# Output of a DFT surrogate for known or invented materials (not simulated directly)

[ML-r²SCAN+U] La2Nb11Fe2NiO18 [P21/c]: phonon free energy at 100 K = 58 meV per atom
[ML-r2SCAN meta-GGA] Cr2Au2Se3O3 [Pc]: phonon free energy at 100 K = 42 meV per atom